Machine-learning estimates, not calculations

Within surrogate r2SCAN+rVV10, Be(0001)/RbLuSe2(0001) (remark: this method failed a lab check: work of separation) is found to have a work of separation per unit area of 0.5 J m-2.